{"compound": "TlAlSiO4", "space_group": "P21/c", "system": "(101) surface, from the bulk band edges", "method": "ML-r²SCAN", "ionization potential [eV]": 6.83}
{"compound": "(110)-oriented orthorhombic Mg2TiTa2N6 surface", "space_group": "Iba2, #45", "system": "from the bulk band edges", "method": "ML-HSE", "ionization potential [eV]": 5.21}
{"compound": "orthorhombic Ba3SrO4", "space_group": "Cmmm, #65", "system": "substitutional chlorine impurity at the oxygen site (Cl_O), in the growth that favours it most", "method": "ML-r2SCAN with HSE06 band edges", "remark": "further charges may be stable", "formation energy with the Fermi level at midgap [eV]": -0.34}
{"compound": "monoclinic Ba2SrZn4Ag3Sn2", "space_group": "C2/m, #12", "method": "ML-r²SCAN", "formation energy per atom [eV per atom]": -0.35}
{"compound": "(101)-oriented tetragonal AgMg2InTe4 surface", "space_group": "I-42m, #121", "system": "from the bulk band edges", "method": "ML-r2SCAN+rVV10", "ionization potential [eV]": 5.68}
{"compound": "SrSnO3/SrZr0.25Sn0.75O3 heterojunction on SrTiO3(001)", "method": "an ML model of a dielectric-dependent hybrid+SOC", "remark": "this method failed a lab check", "barrier height for electrons going from SrSnO3 to SrZr0.25Sn0.75O3 [eV]": 1.11}
{"compound": "rhombohedral PbLa2O4", "space_group": "R-3m, #166", "method": "ML-r2SCAN+rVV10", "estimated E_gap [eV]": 2.55}
{"compound": "orthorhombic AgAsSe3", "space_group": "Pna2_1, #33", "method": "ML-r2SCAN+rVV10", "hole mass [m_0]": 1.42}